Machine-learning estimates, not calculations

Formula; Space group; System; Functional; Remark; Result
hexagonal La2O3; P-3m1; Si on La's site next to interstitial vanadium (V, which isn't a vacancy); ML-estimated hybrid DFT (HSE06); shallow levels aren't counted; donor level (+/0) above Ev 4.23 eV
beta-gallium oxide; C2/m, no. 12; pair made of an O vacancy and a Mo-for-Ga substitution; ML-estimated hybrid DFT (HSE06); shallow levels aren't counted; transition level (5+/4+) above Ev 0.73 eV
m-zirconia; -; pair made of a Na-for-Zr substitution and a Mg-for-Zr substitution; ML-predicted hybrid DFT (HSE06); shallow levels aren't counted; acceptor level (0/-) above Ev 0.82 eV
rutile titanium dioxide; P42/mnm, no. 136; pair made of a Nb-for-Ti substitution and a Mg-for-Ti substitution; ML-estimated hybrid DFT (HSE06); shallow levels aren't counted; double acceptor level (-/2-) above Ev 3.23 eV